ML-r2SCAN+rVV10 predicts that Li4Dy3InS8 in R-3m has an elastic shear modulus of 32.1 GPa.
ML-HSE06 hybrid DFT gives Mg2In4SeS7 in Cm, no. 8 an ion-clamped dielectric constant of 5.91.
ML-r2SCAN meta-GGA predicts that Zr2Sc2Zn3RuRh3 in P63/mmc, no. 194 has a bulk modulus K of 145 GPa.
ML-r2SCAN+rVV10 predicts that amorphous Ag28S50Te22 (remark: a learned potential made the glass) has a mass density (ρ) of 5.25 g cm⁻³.